Rough figures, taken from calculations and perturbed at random

Compound; Space group; Case; Theory; Remark; Pairing energy ((Hf(Al)–Hf(Al))²⁻ from Hf(Al)⁻ + Hf(Al)⁻, > 0 is attractive) [eV]
θ-Al2O3; C2/m; Hf on Al's site next to Hf on Al's site; approximate HSE; the host may rearrange around Hf_Al–Hf_Al(-2); 0.61